Machine-learning estimates, not calculations

1. film of orthorhombic Cu₂SnTe₃(010) on tetragonal AgInSe₂(110): ML-predicted r2SCAN+rVV10 (remark: this method failed a lab check: work of separation) ideal work of separation 0.81 J/m2
2. Al(001)/Ti-terminated Ti₅Si₃(0001) interface: ML-predicted r2SCAN+rVV10 (remark: this method has passed no lab check, and failed one on pairs that react) ideal work of separation 3.05 J/m2
3. film of HfO₂(100) (Pca2₁) on cubic RbGeI₃(100): ML-predicted r2SCAN+rVV10 ideal work of separation 0.49 J/m2
4. film of cubic Fe₃O₄(100) on orthorhombic FeAs₂(101): ML-predicted r2SCAN+rVV10 (remark: this method failed a lab check: work of separation) ideal work of separation 1.84 J/m2
5. film of cubic ZnTe(100) on tetragonal Cu₂CdGeTe₄(001): ML-predicted r2SCAN+rVV10 ideal work of separation 0.71 J/m2
6. film of cubic BeS(110) on orthorhombic CaSO₄(001): ML-predicted r2SCAN+rVV10 ideal work of separation 0.29 J/m2
7. film of orthorhombic Pd₂B(101) on cubic TmMg(110): ML-predicted r2SCAN+rVV10 ideal work of separation 3.65 J/m2
8. film of cubic V₃Si(110) on cubic Au(110): ML-predicted r2SCAN+rVV10 ideal work of separation 4.21 J/m2
9. film of tetragonal RbAgO(110) on orthorhombic BaGeO₃(001): ML-predicted r2SCAN+rVV10 ideal work of separation 0.53 J/m2
10. film of tetragonal AgAlS₂(110) on cubic CdF₂(111): ML-predicted r2SCAN+rVV10 ideal work of separation 0.97 J/m2
11. film of cubic Co₂MnSn(100) on cubic Cu₁₅Si₄(100): ML-predicted r2SCAN+rVV10 ideal work of separation 3.8 J/m2
12. film of monoclinic Pt₃Si(10-1) on trigonal SnS₂(0001): ML-predicted r2SCAN+rVV10 (remark: this method failed a lab check: work of separation) ideal work of separation 0.63 J/m2
13. film of cubic Nb₃Sn(111) on tetragonal ZrO₂(101): ML-predicted r2SCAN+rVV10 (remark: this method failed a lab check: work of separation) ideal work of separation 1.78 J/m2
14. film of hexagonal Re(0001) on hexagonal CdS(0001)A: ML-predicted r2SCAN+rVV10 (remark: this method failed a lab check: work of separation) ideal work of separation 1.99 J/m2
15. film of cubic AgBr(100) on cubic LiF(100): ML-predicted r2SCAN+rVV10 ideal work of separation 0.3 J/m2
16. Fd-3m YNi2(100) on I4/mcm Ta5Si3(211): ML-predicted r2SCAN+rVV10 ideal work of separation 3.77 J/m2